# Predictions of a model fitted to DFT for real and hypothetical materials (not first-principles results)

Task: estimate the ML-r2SCAN+rVV10 result for the silver(100)/bismuth telluride monolayer contact.
Answer: unrelaxed work of adhesion 0.82 J/m2

Task: estimate the ML-r2SCAN+rVV10 result for the Ti2CCl2/germanium selenide monolayer contact.
Answer: unrelaxed work of adhesion 0.27 J/m2

Q: What does ML-r2SCAN+rVV10 give for the Nb2CS2/platinum ditelluride monolayer contact?
A: The unrelaxed work of adhesion is 0.36 J/m2.

Task: estimate the ML-r2SCAN+rVV10 result for the dicalcium nitride/antimony telluride monolayer contact.
Answer: unrelaxed work of adhesion 2.02 J/m2

Q: What does ML-r2SCAN+rVV10 give for the yttrium(0001)/hafnium disulfide monolayer contact?
A: The unrelaxed work of adhesion is 2.62 J/m2.

Q: What does ML-r2SCAN+rVV10 give for the platinum ditelluride/molybdenum diselenide monolayer contact?
A: The unrelaxed work of adhesion is 0.28 J/m2.

Q: What does ML-r2SCAN+rVV10 give for the Ta2Se/indium monoselenide monolayer contact?
A: The unrelaxed work of adhesion is 0.30 J/m2.

Task: estimate the ML-r2SCAN+rVV10 result for the hafnium nitride (100)/MoSi2N4 monolayer contact.
Answer: unrelaxed work of adhesion 0.83 J/m2